Estimates, from a fitted model

# ML-estimated work function Φ [eV]
Zn₂AlW₄ [P2₁/m] | 4.51
GePt₂ [I4/mmm] | 5.11
Hf0.48Ti0.52C0.96 | 4.26
PSe₂ | 5.03
Zn₁.₅Sn₀.₅O₂ | 4.86
BePdO₂ | 5.27
NdPS₃ | 4.80
LaB₅.₇₈₅₅Si₀.₃₀₄₅ | 2.99
Al0.1Zn0.9 | 4.24
Co₃MgO | 4.37
Ce₀.₉₉La₀.₀₁B₆.₂ | 2.59
Cu₇NiAu | 4.76
Zr₅Ge₄ [P4₁2₁2] | 4.04
CsMnCo₃Sb₃As | 2.52